A fitted model's guesses for possibly hypothetical materials (not simulated directly):

Compound, Theory, Remark, Electron barrier [eV]
1L-GeSe contacted by Au(100), ML-r2SCAN+rVV10 with HSE06 band edges, this method failed a lab check, 1.00
1L-HfSe2 contacted by Pd(110), ML-r2SCAN+rVV10 with HSE06 band edges, this method failed a lab check, 0.40
1L-PtS2 contacted by TiC(100), ML-r2SCAN+rVV10 with HSE06 band edges, this method failed a lab check, 0.72
1L-ZrSe2 contacted by Tl(0001), ML-r2SCAN+rVV10 with HSE06 band edges, this method failed a lab check, 0.21
1L-SnSe2 contacted by Pd(110), ML-r2SCAN+rVV10 with HSE06 band edges, this method failed a lab check, 0.18
1L-Bi2Se3 contacted by NiSi2(110), ML-r2SCAN+rVV10 with HSE06 band edges, this method failed a lab check, -0.69
monolayer ZrS3 on Os(0001), ML-r2SCAN+rVV10 with HSE06 band edges, this method failed a lab check, 0.14
1L-antimonene contacted by MoSi2(110), ML-r2SCAN+rVV10 with HSE06 band edges, this method failed a lab check, 0.72